Learned estimates of DFT results for materials that may not exist:

ML-r2SCAN+rVV10 run on Pmmn Ag3Sn(100) on P-3m1 BaMg2P2(0001) finished: smallest cross-interface atomic separation = 2.62 angstrom
ML-r2SCAN+rVV10 run on BaZrO₃(100) on top of LaS(100) finished: smallest cross-interface atomic separation = 2.49 angstrom
ML-r2SCAN+rVV10 run on Fd-3m SrPd2(100) on Pa-3 SrN2O6(100) finished: smallest cross-interface atomic separation = 2.20 angstrom
ML-r2SCAN+rVV10 run on W₂C(010) on top of CrSBr(001) finished: smallest cross-interface atomic separation = 2.59 angstrom
ML-r2SCAN+rVV10 run on DyH₂(111) on top of GeSb₂Te₄(0001) finished: smallest cross-interface atomic separation = 2.95 angstrom
ML-r2SCAN+rVV10 run on CaZrO₃(001) on top of KHoS₂(10-11) finished: smallest cross-interface atomic separation = 2.30 angstrom
ML-r2SCAN+rVV10 run on Zr(0001) on top of FeCo(110) finished: smallest cross-interface atomic separation = 2.52 angstrom
ML-r2SCAN+rVV10 run on P6/mmm VB2(10-11) on P21/m HfSe3(101) finished: smallest cross-interface atomic separation = 2.05 angstrom
ML-r2SCAN+rVV10 run on MgTa₂O₆(101) on top of NiGe(001) finished: smallest cross-interface atomic separation = 1.89 angstrom
ML-r2SCAN+rVV10 run on Ti₂C(100) on top of WC(10-10), coincidence cell 2 finished: smallest cross-interface atomic separation = 1.75 angstrom
ML-r2SCAN+rVV10 run on NbO(100) on top of LaZn(100) finished: smallest cross-interface atomic separation = 2.42 angstrom
ML-r2SCAN+rVV10 run on Pnma GeS(100) on I-42d CuGaS2(110) finished: smallest cross-interface atomic separation = 2.40 angstrom